Task: estimate the ML-r²SCAN result for the (121) surface of BiYO3 (Pnma) (from the bulk band edges).
Answer: ionization energy 5.64 eV

Q: What does ML-r²SCAN give for the (0001) surface of Ca2Pd3Ga (R-3m)?
A: The E_surf is 1.09 J/m2.

Task: estimate the ML-r2SCAN+rVV10 result for amorphous Ta51W27La22 oxide (remark: a learned potential made the glass).
Answer: density (d) 6.79 g/cm^3

Task: estimate the ML-r²SCAN result for Ca(IO3)2·H2O (P21/c).
Answer: electron band mass 2.08 mₑ

Task: estimate the ML-r²SCAN result for alumina with a ReSc metal gate (remark: a learned potential made the glass).
Answer: unrelaxed work of adhesion 3.60 J/m2

Task: estimate the ML-r2SCAN+rVV10 result for 1L-SnS2/zirconium silicon sulfide.
Answer: rigid work of separation 0.24 J/m2

Q: What does ML-r2SCAN+rVV10 give for a SrNbO3(100) [Pnma]/gallium arsenide (111)A [F-43m] stack, coincidence cell 3 (remark: this method failed a lab check)?
A: The interfacial work of separation is 1.46 J/m2.

Q: What does ML-r²SCAN give for Li2EuF6 (P2/m)?
A: The formation energy from the elements is -3.24 eV/atom.

Task: estimate the ML-r²SCAN result for SrPt2Ta9 (P-31m).
Answer: bulk modulus 161 GPa

Task: estimate the ML-HSEsol result for Ga3InN4 (Pmn21).
Answer: low-frequency dielectric constant 10.4

Task: estimate the ML-HSE result for Am2TaVO6 (P21/c).
Answer: predicted Eg 1.09 eV

Task: estimate the ML-r²SCAN result for RbSO3F (P21/c).
Answer: bulk modulus 16.3 GPa

Task: estimate the ML model of a dielectric-dependent hybrid with spin–orbit coupling result for β-Al1.25Ga0.75O3/β-Al1.25In0.25Ga0.5O3 on β-Ga2O3(−201) (remark: this method failed a lab check).
Answer: valence band offset Ev(first layer) − Ev(second layer) -0.17 eV

Task: estimate the ML-r²SCAN result for GeSi2 (Pa-3).
Answer: predicted Eg 0.00 eV

Q: What does ML-HSE give for Rb4NiF6 (P4/mnc)?
A: The predicted Eg is 6.04 eV.

Task: estimate the ML-HSE06 with spin–orbit coupling result for GaAs/GaAs0.9375P0.0625 on AlP0.625Sb0.375(001) (remark: this method failed a lab check).
Answer: conduction band offset Ec(second layer) − Ec(first layer) 0.02 eV

Task: estimate the ML-r²SCAN result for the (10-11) surface of Lu2Co3Ir (R-3m).
Answer: work function Φ 2.99 eV

Task: estimate the ML-HSE06 with spin–orbit coupling result for InGaAs (In fraction 0.25)/AlGaAs (Al fraction 0.375) grown on GaAs(110) (remark: this method failed a lab check).
Answer: valence band offset Ev(first layer) − Ev(second layer) 0.35 eV

Q: What does ML-r2SCAN+U on a learned potential's paths give for O vacancy diffusion in Ba2MnO4 (I41/acd) (ion charge: -2, path: the easiest)?
A: The migration barrier is 0.89 eV.

Q: What does ML-r2SCAN+U give for BaIn(CS3)F2 (P63/m)?
A: The effective mass of holes is 4.7 mₑ.

Q: What does ML-r²SCAN give for the Cu host with Se solute at T = 650 K?
A: The Gibbs free energy of grain boundary segregation is -0.81 eV.

Task: estimate the ML-r2SCAN+rVV10 result for the (20-1) surface of LiGeSe2 (C2/m).
Answer: E_surf 0.29 J/m2

Q: What does ML-HSE give for Gd5Co2O12 (P1)?
A: The clamped-ion dielectric permittivity ε(∞) is 5.70.

Q: What does ML-r2SCAN+rVV10 give for a neodymium antimonide (100) [Fm-3m]/silicon(100) [Fd-3m] stack (remark: this method failed a lab check)?
A: The interfacial work of separation is 1.33 J/m2.